According to ML-r²SCAN+rVV10, a cubic TaC(100)/NaCl-type ThP(100) junction has a contact potential difference Φ(TaC) − Φ(ThP) of 0.8 eV. According to ML-r²SCAN+rVV10, a cubic Ba3SnO(110)/orthorhombic NiSi(001) junction has a contact potential difference Φ(Ba3SnO) − Φ(NiSi) of -2.8 eV.